A machine-learned model estimated all of the following values to approximate the stated functional; they are not calculations or measurements. Some random noise has been added.

The value we adopt for the estimated DFT (r2SCAN) best-site segregation energy of the Pt7Cu (relaxed from COD 9017665)/Si (110) heterointerface hosting interstitial Na (remark: an idealized interface) is -1.98 eV.
For reference, the estimated DFT (r2SCAN) segregation energy (energy change on moving the dopant from inside the semiconductor to its most stable interface site) for Ru at an interstitial site at the interface that Si (111) forms with Y3Ge5 (AlB2 type with ordered vacancies) (remark: an idealized interface) is -1.4 eV.
In this work, the segregation energy (minimum dopant energy over interface sites minus its energy within the semiconductor) for interstitial Cr at the boundary between Si (110) and a film of Au (remark: an idealized interface) at the estimated DFT (r2SCAN) level is about -1.46 eV.
The value we adopt for the estimated DFT (r2SCAN) interface segregation energy of a single Ta interstitial at the interface of Ge (001) with an overlayer of Mo3Ge (remark: an idealized interface) is -3.6 eV.
The best-site segregation energy obtained with estimated DFT (r2SCAN) for a single Fe interstitial at the buried interface of a-HfO1.22N0.52-covered SiGe (001) (remark: an idealized interface; a learned potential made the glass) is -0.8 eV.
If estimated DFT (r2SCAN) is used for the B interstitial located at the Si (001)/Hf2Ni boundary (remark: an idealized interface), the resulting bulk-to-interface transfer energy (dopant energy at the best interface site minus that in the semiconductor) is about -2.5 eV.
Estimated DFT (r2SCAN) | Sb at a site normally held by Si at the interface between Hf5Sn3 and SiGe (001) (remark: an idealized interface) | bulk-to-interface transfer energy (dopant energy at the best interface site minus that in the semiconductor) | -1.6 eV
Our estimated DFT (r2SCAN) estimate of the dopant segregation energy (best interface site relative to the semiconductor interior, negative if the interface is preferred) for Zn on a host lattice site at the interface between a-SnO2 and Si (001) (remark: an idealized interface; a learned potential made the glass) is about -1.5 eV.
The interfacial segregation energy that estimated DFT (r2SCAN) assigns to Al on the Si sublattice sitting between the ZrC film and the Si (110) surface (remark: an idealized interface) is -1.0 eV.
Next is substitutional Bi at the junction of FeGe and Ge (001) (remark: an idealized interface), where estimated DFT (r2SCAN) puts the interface segregation energy (referenced to the dopant inside the semiconductor, negative if the best interface site attracts it) at -1.5 eV.
In the estimated DFT (r2SCAN) description of Ga on the Si sublattice in the interfacial region of Ta2AlC (MAX phase)/Si (111) (remark: an idealized interface), the segregation energy (negative when the best interface site is more stable than a site inside the semiconductor) is -1.12 eV.
Result for Be at a site normally held by Si placed at the a-Al2Mg2O5-on-Si (001) interface (remark: an idealized interface; a learned potential made the glass), estimated DFT (r2SCAN) level, bulk-to-interface segregation energy: -0.86 eV.
The entry for the B-on-Si substitution at the boundary between Si (111) and a film of W5Si3 (remark: an idealized interface) records the estimated DFT (r2SCAN) segregation energy (energy change on moving the dopant from inside the semiconductor to its most stable interface site) as about -0.9 eV.
